Surrogate-model predictions for possibly hypothetical materials

lead(II) oxide (PbO) (space group P4/nmm), Cu_{Pb}, in the growth that favours it most by ML-r2SCAN+rVV10 with HSE06 band edges (remark: further charges may be stable) => defect formation enthalpy with the Fermi energy at midgap 1.28 eV